Surrogate-model predictions

α-alumina (space group R3̄c), S substitutional on O complexed with a Cl substitutional on O by ML-estimated hybrid DFT (HSE06) => E_bind (Cl_{O}¹⁻ + S_{O}⁰ → (Cl_{O}-S_{O})¹⁻, > 0 is attractive) 0.64 eV
wurtzite AlN (space group P63mc), Na on Al's site next to Zr on Al's site by ML-predicted hybrid DFT (HSE06) => E_bind (Na_{Al}²⁻ + Zr_{Al}⁰ → (Na_{Al}-Zr_{Al})²⁻, > 0 is attractive) 0.27 eV
hexagonal lanthanum oxide, Na at an interstitial site complexed with N at an interstitial site by estimated hybrid DFT (HSE06) => E_bind (neutral pair from neutral constituents, > 0 is attractive) 2.92 eV
zinc-blende GaP (space group F-43m), In on Ga's site next to In on Ga's site by estimated hybrid DFT (HSE06) => E_bind (neutral pair from neutral constituents, > 0 is attractive) 0 eV
monoclinic zirconia, Cu at an interstitial site complexed with a Si substitutional on Zr by ML-hybrid DFT (HSE06) => E_bind (Si_{Zr}¹⁺ + Cuᵢ²⁺ → (Si_{Zr}-Cuᵢ)³⁺, > 0 is attractive) 0.85 eV
hafnium oxide (space group Pca2₁), Cu at an interstitial site complexed with C at an interstitial site by surrogate hybrid DFT (HSE06) => E_bind (neutral pair from neutral constituents, > 0 is attractive) 2.28 eV
Si2N2O (space group Cmc21), Ti migration by the interstitial mechanism, orthorhombic, charge 0 by estimated hybrid DFT (HSE06) => migration barrier 0.7 eV
zinc blende indium phosphide, P-vacancy-assisted migration of P-site Ga, 1- charge state by ML-DFT (r2SCAN) => migration barrier 2.26 eV
zinc blende cadmium telluride, Te-vacancy-assisted migration of Te-site O, 2+ charge state by ML-predicted hybrid DFT (HSE06) => migration barrier 1.4 eV
TiSi2 (space group Fddd), Nb migration by the vacancy mechanism, C54, on Si's site, paired with a vacancy of Si by estimated DFT (r2SCAN) => migration barrier 1.59 eV
C (space group Fd-3m), Ge on C's site next to In on C's site by ML-estimated hybrid DFT (HSE06) (remark: shallow levels aren't counted) => (0/1+) level relative to the valence band maximum 2.29 eV
wurtzite GaN (space group P63mc), Mn on Ga's site next to interstitial C by ML-estimated hybrid DFT (HSE06) => E_bind (Mn_{Ga}⁰ + Cᵢ¹⁺ → (Mn_{Ga}-Cᵢ)¹⁺, > 0 is attractive) 1.33 eV
cubic boron arsenide (space group F4̄3m), N substitutional on As complexed with a N substitutional on As by ML-hybrid DFT (HSE06) => E_bind (N_{As}⁰ + N_{As}⁰ → (N_{As}-N_{As})⁰, > 0 is attractive) 0.04 eV
HZO (space group Pc), Si substitutional on Hf complexed with an In substitutional on Zr, an ordered alloy by ML-hybrid DFT (HSE06) (remark: shallow levels aren't counted) => (1+/2+) level relative to the valence band maximum 0.45 eV
IGZO (space group P2/m), K at an interstitial site complexed with a Sn substitutional on Ga, an ordered alloy by ML-hybrid DFT (HSE06) => E_bind (neutral pair from neutral constituents, > 0 is attractive) -0.37 eV
molybdenite (molybdenum disulfide) (space group P6₃/mmc), Sb substitutional on Mo complexed with a P substitutional on Mo by ML-estimated hybrid DFT (HSE06) => E_bind (P_{Mo}⁰ + Sb_{Mo}¹⁻ → (P_{Mo}-Sb_{Mo})¹⁻, > 0 is attractive) 0.15 eV
4H-silicon carbide (space group P6₃mc), C self-interstitial complexed with a F substitutional on C by surrogate hybrid DFT (HSE06) => E_bind (F_{C}¹⁺ + Cᵢ¹⁻ → (F_{C}-Cᵢ)⁰, > 0 is attractive) 4.67 eV
gallium antimonide-I, antisite Ga on the Sb sublattice complexed with a F substitutional on Sb by surrogate hybrid DFT (HSE06) => E_bind (F_{Sb}⁰ + Ga_{Sb}²⁻ → (F_{Sb}-Ga_{Sb})²⁻, > 0 is attractive) 0.35 eV
beta-gallium oxide, Sr substitutional on Ga complexed with an Al substitutional on Ga by estimated hybrid DFT (HSE06) => E_bind (Al_{Ga}⁰ + Sr_{Ga}⁰ → (Al_{Ga}-Sr_{Ga})⁰, > 0 is attractive) 0.13 eV
β-Si3N4 (space group P63/m), Cd on Si's site next to Fe on Si's site by ML-estimated hybrid DFT (HSE06) => E_bind (neutral pair from neutral constituents, > 0 is attractive) 0.82 eV
cubic indium oxide, Zn substitutional on In complexed with a Se substitutional on O by ML-estimated hybrid DFT (HSE06) => E_bind (neutral pair from neutral constituents, > 0 is attractive) 1.38 eV
zinc blende gallium arsenide, interstitial Pd diffusion, neutral charge state by ML-predicted DFT (r2SCAN) => migration barrier 0.36 eV
h-boron nitride (space group P6₃/mmc), H at an interstitial site complexed with a Ti substitutional on B by ML-hybrid DFT (HSE06) => E_bind (neutral pair from neutral constituents, > 0 is attractive) 3.4 eV
rutile tin dioxide, interstitial Ta diffusion, 1+ charge state by surrogate hybrid DFT (HSE06) => migration barrier 1.71 eV